Y4In7SnC6 (P-6m2) | ML-DFT-r2SCAN | plasma frequency ωp 3.81 eV
Sc2RuZn (I23) | ML-DFT-r2SCAN | plasma frequency ωp 3.10 eV